# Estimates from a network trained on simulations for known or invented materials

[ML-r2SCAN+rVV10] F-43m ZrCoBi(110) on Fm-3m ThGe(100) (remark: this method failed a lab check): work of separation = 2.22 J m-2
[ML-r2SCAN+rVV10] Sn(100)/TaSb₂(20-1) (remark: this method failed a lab check): work of separation = 1.10 J m-2
[ML-r2SCAN+rVV10] BaPd(010)/RbN₃(100) (remark: this method failed a lab check): work of separation = 0.32 J m-2
[ML-r2SCAN+rVV10] cubic C(110)/Ru(0001) (remark: this method failed a lab check): work of separation = 5.41 J m-2
[ML-r2SCAN+rVV10] Ag₂MoO₄(111)/Lu₂O₃(110) (remark: this method failed a lab check): work of separation = 1.67 J m-2
[ML-r2SCAN+rVV10] Lu₂Ti₂O₇(110)/BaSiO₃(001) (remark: this method failed a lab check): work of separation = 1.05 J m-2
[ML-r2SCAN+rVV10] Au(111)/ZrGeTe₄(010) (remark: this method failed a lab check): work of separation = 0.69 J m-2
[ML-r2SCAN+rVV10] WC(10-10)/Ta₂N(11-2-1) (remark: this method failed a lab check): work of separation = 5.27 J m-2
[ML-r2SCAN+rVV10] CaTi₂O₄(001)/PtSe₂(0001) (remark: this method failed a lab check): work of separation = 1.29 J m-2
[ML-r2SCAN+rVV10] 1T'-MoTe₂(001)/Ca₂Ta₂O₇(110), coincidence cell 3 (remark: this method failed a lab check): work of separation = 0.26 J m-2
[ML-r2SCAN+rVV10] Sc₅Si₃(0001)/ScB₁₂(100) (remark: this method failed a lab check): work of separation = 3.63 J m-2
[ML-r2SCAN+rVV10] GaSb(110)/Ho₂O₃(110) (remark: this method failed a lab check): work of separation = 0.56 J m-2
[ML-r2SCAN+rVV10] Nd₂S₃(101)/PbF₂(110) (remark: this method failed a lab check): work of separation = 0.92 J m-2
[ML-r2SCAN+rVV10] Fd-3m Si(100) on Fd-3m ZnGa2O4(111) (remark: this method failed a lab check): work of separation = 2.58 J m-2
[ML-r2SCAN+rVV10] MgPd(110)/MnAl(001) (remark: this method failed a lab check): work of separation = 2.71 J m-2
[ML-r2SCAN+rVV10] Fd-3m ZrW2(110) on Fddd Sc2S3(001) (remark: this method failed a lab check): work of separation = 2.35 J m-2